Properties predicted by machine learning for materials that may not exist (not calculations)

## TaPd6Zn (P4/mmm)
ML-r2SCAN meta-GGA results
plasma frequency: 3.58 eV

## silicon disulfide (C2/c), (110) surface plane
ML-r2SCAN+rVV10 results
ionization energy: 6.54 eV

## K4Ge(Se2S6)2 (C2/c), (021) surface plane, from the bulk band edges
ML-HSE06 hybrid DFT results
ionization energy: 5.54 eV

## (Y2O3)0.325(SiO2)0.543(TiO2)0.132 glass
ML-r2SCAN meta-GGA results
remark: a learned potential made the glass
static dielectric constant: 12.5

## CaxPb1−xHfO3 (x = 0.5)/BiGaxLu1−xO3 (x = 0.5) interface (substrate: Ba0.5Pb0.5HfO3(001))
an ML model of a dielectric-dependent hybrid + spin-orbit coupling results
remark: this method failed a lab check
hole barrier from the first layer into the second: 0.11 eV

## (HfO2)0.611(La2O3)0.264(Al2O3)0.125 glass
ML-r2SCAN+rVV10 results
remark: a learned potential made the glass
formation energy: -3.68 eV/atom

## amorphous S14Ge66Te20
ML-r2SCAN+D3 results
remark: a learned potential made the glass
estimated gap without tail states: 1.14 eV

## ScAuO3 (C2/m), (111) surface
ML-r2SCAN meta-GGA results
ionization energy: 6.30 eV

## BaCaSn2P2O11 (P-1), (101) surface, from the bulk band edges
ML-HSE06 hybrid DFT results
ionization energy: 8.00 eV

## Sc2Zr2O7 (Amm2)
ML-r2SCAN meta-GGA results
remark: without LO-TO splitting
top optical phonon: 760 cm-1

## Pb4FeRuO8 (Cmmm)
ML-r2SCAN+U results
remark: without LO-TO splitting
top optical phonon: 681 cm-1

## GdPdB2 (Pnma)
ML-r2SCAN meta-GGA results
bulk modulus: 158 GPa

## Pb(001)/Hf-terminated SrHfO3(010) (orthorhombic perovskite type) interface
ML-r2SCAN+rVV10 with HSE06 band edges results
electron barrier: 2.48 eV

## InxGa1−xP (x = 0.5)/InxGa1−xAs (x = 0.8125) interface (substrate: GaP0.8125Sb0.1875(001))
ML-HSE06 + spin-orbit coupling results
remark: this method failed a lab check
hole barrier from the first layer into the second: -0.77 eV

## Sr2PdMoO6 (C2/m)
ML-r2SCAN meta-GGA results
shear modulus: 37.8 GPa

## Mg2Zr2Sc8Ga3N15 (P-1)
ML-r2SCAN meta-GGA results
electronic permittivity: 8.3